Approximate values from a learned model for materials that may not exist

We ran ML-r2SCAN meta-GGA on an AuSn/ZnTe(110) Schottky junction and found that its interfacial energy is 0.63 J/m².
When the NdPt2(100)/PbSe(100) interface is calculated with ML-r²SCAN+rVV10 with HSE06 band edges (remark: this method failed a lab check; 4f levels left out), the n-type Schottky barrier is -0.08 eV.